Approximate values: calculated results with some random noise added.

Applied to F as an interstitial at the interface of Si0.5Ge0.5 on Si(001) (0.84×10¹⁴ per cm²) (remark: the alloy is an ordered stand-in), approximate DFT (r2SCAN) gives the segregation energy relative to bulk silicon as 0.00 eV.
Method: approximate DFT (r2SCAN); property: highest transition-state energy among solute hops; structure: the Mg–vacancy pair moving on the Al sublattice in θ-aluminum(III) oxide (q = -4); value: about 2.16 eV.
The approximate hybrid DFT (HSE06) functional places the migration energy along [0 0 1] for the Sn–vacancy pair moving on the Zr sublattice in monoclinic zirconium(IV) oxide (q = -4) at 2.30 eV.
Q: What is the approximate r2SCAN (Ansatz, on a learned potential's structure, mesh ang: 24, spin orbit: True) segregation energy normalized by the number of defects for the P-doped W Σ3(112) GB (substitution at the open site)? A: about -1.0 eV.
The short answer is that the approximate DFT (r2SCAN) (1+/0) defect level above the top of the valence band for a complex of a Ge-for-Ga substitution and a Be-for-Ga substitution in monoclinic gallium sesquioxide is about 0.13 eV.
Next is a complex of a Si vacancy and a Sn-for-Si substitution in alpha-quartz silicon(IV) oxide (remark: Sn_Si–v_Si(-2) can rearrange into a lower defect; Sn_Si–v_Si(-2) may not be converged; Sn_Si–v_Si can rearrange into a lower defect; the host may rearrange around v_Si(-2)), where approximate hybrid DFT (HSE06) puts the E_b for Sn_Si^{0} + V_Si^{2-} ⇌ (Sn_Si-V_Si)^{2-} (positive means attraction) at 2.2 eV.
The approximate hybrid DFT (HSE06) metastable (0/1-) defect level below the bottom of the conduction band for a complex of a Si-for-Y substitution and an Al-for-Y substitution in C-type yttrium sesquioxide is 1.1 eV.
The approximate DFT (r2SCAN) result for the segregation energy from bulk Si0.5Ge0.5 of tellurium occupying Ge or Si lattice sites at the interface of Si0.5Ge0.5 on (110)-oriented silicon (0.6×10¹⁴ per cm²) (remark: the alloy is an ordered stand-in) is about -0.1 eV.
Estimated metastable (1+/0) defect level above the top of the valence band for a complex of O at an interstitial site and a P-for-Si substitution in 4H-carborundum (P63mc) (approximate DFT (r2SCAN)): about 2.31 eV.
The approximate hybrid DFT (HSE06) number for the (0/1-) defect level below the bottom of the conduction band of a complex of an Y-for-Ca substitution and an Y-for-Ca substitution in fluorite calcium difluoride (remark: the host may rearrange around Y_Ca–Y_Ca(0); the host may rearrange around Y_Ca–Y_Ca(-1)) is about 0.88 eV.
Using approximate DFT (r2SCAN), we find that the ΔE relative to the closest pair (lowest found, q = 0, d = 5.91 Å) for a complex of a Si-for-In substitution and a Be-for-In substitution in zinc-blende indium monophosphide (F-43m) is about -0.1 eV.
